Estimates for ideal, clean interfaces

Q: What does ML-estimated r2SCAN+rVV10 give for Al(001) on Sn-ended Ti2SnC(0001) (211 MAX structure) (remark: this method has passed no lab check, and failed one on pairs that react)?
A: The W<sub>sep</sub> is 1.81 J m⁻².

Q: What does ML-estimated r2SCAN+rVV10 give for a film of rhodium (111) on Ru<sub>5</sub>Si<sub>3</sub> (110)?
A: The W<sub>sep</sub> is 4.49 J m⁻².

Q: What does ML-estimated r2SCAN+rVV10 give for a film of Pd<sub>2</sub>B (101) on Pt<sub>3</sub>Ge (112)?
A: The W<sub>sep</sub> is 3.26 J m⁻².

Task: estimate the ML-estimated r2SCAN+rVV10 result for a film of CaAg (010) on hafnium disilicide (021).
Answer: W<sub>sep</sub> 1.83 J m⁻²

Q: What does ML-estimated r2SCAN+rVV10 give for P6/mmm VB2(10-12) on Fm-3m Ca(110)?
A: The W<sub>sep</sub> is 2.6 J m⁻².

Task: estimate the ML-estimated r2SCAN+rVV10 result for a film of HfW<sub>2</sub> (111) on cadmium telluride (111)B (remark: this method failed a lab check: work of separation).
Answer: W<sub>sep</sub> 2.61 J m⁻²

Q: What does ML-estimated r2SCAN+rVV10 give for Fm-3m Pt(111) on F-43m CdS(111)A (remark: this method failed a lab check: work of separation)?
A: The W<sub>sep</sub> is 1.92 J m⁻².

Task: estimate the ML-estimated r2SCAN+rVV10 result for a film of aluminum (111) on titanium nickel tin (100) (remark: this method failed a lab check: work of separation).
Answer: W<sub>sep</sub> 2.56 J m⁻²

Q: What does ML-estimated r2SCAN+rVV10 give for I4/m Zr5Te4(110) on Pnma GdGaO3(001) (remark: this method failed a lab check: work of separation)?
A: The W<sub>sep</sub> is 1.24 J m⁻².

Task: estimate the ML-estimated r2SCAN+rVV10 result for the interface between iridium (001) and B-terminated aluminium diboride-type scandium diboride (0001) (remark: this method has passed no lab check, and failed one on pairs that react).
Answer: W<sub>sep</sub> 5.89 J m⁻²

Task: estimate the ML-estimated r2SCAN+rVV10 result for a film of molybdenum disilicide (001) on BaAgSb (10-12) (remark: this method failed a lab check: work of separation).
Answer: W<sub>sep</sub> 1.5 J m⁻²

Q: What does ML-estimated r2SCAN+rVV10 give for a film of dicobalt silicide (001) on K<sub>3</sub>OI (100) (remark: this method failed a lab check: work of separation)?
A: The W<sub>sep</sub> is 1.77 J m⁻².

Q: What does ML-estimated r2SCAN+rVV10 give for R-3 Mo3Te4(01-12) on Pm-3m TbZn(110)?
A: The W<sub>sep</sub> is 1.83 J m⁻².

Task: estimate the ML-estimated r2SCAN+rVV10 result for a film of ruthenium diboride (100) on neodymium diselenide (10-2) (remark: this method failed a lab check: work of separation).
Answer: W<sub>sep</sub> 1.78 J m⁻²

Q: What does ML-estimated r2SCAN+rVV10 give for P63/mcm Y5Si3(0001) on F-43m InAs(111)A (remark: this method failed a lab check: work of separation)?
A: The W<sub>sep</sub> is 2.18 J m⁻².

Q: What does ML-estimated r2SCAN+rVV10 give for a film of TmIn<sub>3</sub> (111) on lead(II) oxide (100) (remark: this method failed a lab check: work of separation)?
A: The W<sub>sep</sub> is 0.53 J m⁻².

Q: What does ML-estimated r2SCAN+rVV10 give for a film of calcium titanate (010) on barium iodide (100)?
A: The W<sub>sep</sub> is 0.35 J m⁻².

Task: estimate the ML-estimated r2SCAN+rVV10 result for a film of hafnium disilicide (010) on LuIr<sub>2</sub> (100).
Answer: W<sub>sep</sub> 4.86 J m⁻²

Task: estimate the ML-estimated r2SCAN+rVV10 result for a film of tetragonal zirconia (001) on strontium orthotitanate (001).
Answer: W<sub>sep</sub> 0.55 J m⁻²

Q: What does ML-estimated r2SCAN+rVV10 give for I4/mcm Pt3Ge(112) on Pnma YF3(010) (remark: this method failed a lab check: work of separation)?
A: The W<sub>sep</sub> is 0.38 J m⁻².

Q: What does ML-estimated r2SCAN+rVV10 give for a film of zinc oxide (10-10) on manganese telluride (10-12)?
A: The W<sub>sep</sub> is 1.01 J m⁻².

Q: What does ML-estimated r2SCAN+rVV10 give for the interface between ruthenium (0001) and α-MoB-type tungsten monoboride (110) (remark: this method has passed no lab check, and failed one on pairs that react)?
A: The W<sub>sep</sub> is 4.72 J m⁻².

Task: estimate the ML-estimated r2SCAN+rVV10 result for Ca(001) on TaN-ended TaN(0001) (ε-TaN structure) (remark: this method has passed no lab check, and failed one on pairs that react).
Answer: W<sub>sep</sub> 3.05 J m⁻²

Q: What does ML-estimated r2SCAN+rVV10 give for a film of nickel disilicide (111) on mercuric fluoride (111) (remark: this method failed a lab check: work of separation)?
A: The W<sub>sep</sub> is 2.13 J m⁻².

Task: estimate the ML-estimated r2SCAN+rVV10 result for P63/mmc SrIn2P2(0001) on R-3m CuCrO2(1-102).
Answer: W<sub>sep</sub> 1.12 J m⁻²

Task: estimate the ML-estimated r2SCAN+rVV10 result for the interface between cobalt aluminide (110) and Re-terminated rhenium diboride-type rhenium diboride (0001) (remark: this method has passed no lab check, and failed one on pairs that react).
Answer: W<sub>sep</sub> 4.8 J m⁻²

Task: estimate the ML-estimated r2SCAN+rVV10 result for a film of lead (111) on Cu<sub>3</sub>Al (001).
Answer: W<sub>sep</sub> 1.72 J m⁻²

Task: estimate the ML-estimated r2SCAN+rVV10 result for a film of cobalt monogermanide (001) on scandium antimonide (100).
Answer: W<sub>sep</sub> 2.19 J m⁻²

Task: estimate the ML-estimated r2SCAN+rVV10 result for a film of MgAu (100) on yttrium disilicate (010) (remark: this method failed a lab check: work of separation).
Answer: W<sub>sep</sub> 1.43 J m⁻²

Task: estimate the ML-estimated r2SCAN+rVV10 result for a film of tin telluride (110) on copper niobium selenide (110).
Answer: W<sub>sep</sub> 0.61 J m⁻²

Task: estimate the ML-estimated r2SCAN+rVV10 result for Fm-3m NdSb(100) on Fd-3m PrMg2(111).
Answer: W<sub>sep</sub> 1.47 J m⁻²

Q: What does ML-estimated r2SCAN+rVV10 give for I4/mmm TiAl3(101) on P-3m1 Sm2O2S(01-11) (remark: this method failed a lab check: work of separation)?
A: The W<sub>sep</sub> is 1.49 J m⁻².